Neural-network predictions for possibly hypothetical materials

formula, space group, system, theory, remark, result
Mo5Ge3, P63/mcm, -, ML-DFT (r2SCAN), without LO-TO splitting, top optical phonon 313 cm⁻¹
TaRu(101) on a CoO(100) substrate, -, -, ML-r2SCAN+rVV10, this method failed a lab check, work of separation 3.09 J/m²
Zn0.5625Cd0.4375Se/InP on InAs0.25P0.75(001), -, -, ML-HSE06 + spin-orbit coupling, this method failed a lab check, hole barrier from the first layer into the second -0.35 eV
"melt-quenched amorphous silicon lanthanum titanium oxide (La/(Si+La+Ti) = 0.36, Ti/(Si+La+Ti) = 0.16)", -, -, ML-r2SCAN+rVV10, a learned potential made the glass, density 4.25 g/cm³
LiZnFeCo2VO8(001), C2/m, -, ML-RPBE, -, adsorption energy of O by RPBE 2.38 eV
Ca4Mg2HC2N9, P-1, -, ML-DFT (r2SCAN), without LO-TO splitting, top optical phonon 2731 cm⁻¹
LiMg2BiTe, R3m, -, ML-r2SCAN and r2SCAN+rVV10, -, electronic permittivity 7.23
BaY2CaO5, Pnma, "(011) surface, from the bulk band edges", ML-hybrid DFT (HSE06), -, ionization potential 4.92 eV